Estimated by a model fitted to DFT

formula & symmetry & case & functional & remark & result \\
\hline
diamond cubic silicon & #227 & Pd(Si)–Cr(i) pair & estimated DFT-HSE06 & - & Eb for neutral pair from neutral constituents (positive = bound) 1.64 eV \\
monoclinic hafnium dioxide & #14 & Ag(Hf)–F(i) pair & estimated DFT-HSE06 & - & Eb for (Ag(Hf)-F(i))[2-] formed from Ag(Hf)[1-] + F(i)[1-] (positive = bound) 1.23 eV \\
monoclinic zirconium oxide & - & S(O)–W(Zr) pair & ML-predicted DFT-HSE06 & shallow levels aren't counted & (1-/2-) charge transition level above the VBM 4.99 eV \\
alpha-quartz silicon dioxide & #154 & F(O)–Na(i) pair & estimated DFT-HSE06 & - & Eb for EF = Ev + Eg/2 (positive = bound) -0.87 eV \\
zinc-blende ZnSe & #216 & As(Se)–Si(Zn) pair & ML-predicted DFT-HSE06 & shallow levels aren't counted & (1+/1-) charge transition level above the VBM 2.41 eV \\
wurtzite gallium(III) nitride & #186 & Ag(Ga)–W(Ga) pair & ML-estimated DFT-HSE06 & shallow levels aren't counted & (0/1-) charge transition level above the VBM 2.75 eV \\
tetragonal stannous oxide & - & Li(Sn)–Sb(Sn) pair & ML-estimated DFT-HSE06 & - & Eb for neutral pair from neutral constituents (positive = bound) 0.92 eV \\
tetragonal strontium titanium oxide & - & Nb(Sr)–Li(i) pair & ML-estimated DFT-HSE06 & - & Eb for (Nb(Sr)-Li(i))[2+] formed from Nb(Sr)[1+] + Li(i)[1+] (positive = bound) 0.13 eV \\
wurtzite ZnO & P63mc & Si on Zn's site next to interstitial F & estimated DFT-HSE06 & - & Eb for neutral pair from neutral constituents (positive = bound) 3 eV \\
diamond-cubic germanium & - & migration of the Hf(Ge)–V(Ge) pair, -2 charge state & estimated DFT-r2SCAN & - & migration barrier 1.67 eV \\
argutite (germanium oxide) & - & Al(Ge)–Na(Ge) pair & ML-estimated DFT-HSE06 & shallow levels aren't counted & (1+/0) charge transition level above the VBM 0.46 eV \\
alpha-aluminium oxide & #167 & Zn(Al)–Li(i) pair & estimated DFT-HSE06 & shallow levels aren't counted & (0/2-) charge transition level below the CBM 0.26 eV \\
3C-silicon carbide & #216 & Au(Si)–Mg(C) pair & surrogate DFT-HSE06 & - & Eb for (Au(Si)-Mg(C))[1+] formed from Au(Si)[0] + Mg(C)[1+] (positive = bound) 3.26 eV \\
rock-salt magnesia & - & Sn(Mg)–N(i) pair & ML-DFT-HSE06 & - & Eb for EF = Ev + Eg/2 (positive = bound) 1.49 eV \\
rutile titania & - & Ga(O)–Na(i) pair & estimated DFT-HSE06 & shallow levels aren't counted & (1+/0) charge transition level above the VBM 2.45 eV \\
alpha-beryllia & - & Be(i)–Cu(i) pair & ML-estimated DFT-HSE06 & shallow levels aren't counted & (1+/1-) charge transition level above the VBM 7.41 eV \\